ML-r²SCAN+U predicts that ZnMgCoF6 (P-31c, trigonal) has a m_e* of 27.5 m_e.
ML-DFT-r2SCAN gives Sc4MnRh5 (P4/mmm, tetragonal) an intraband plasma frequency of 3.89 eV.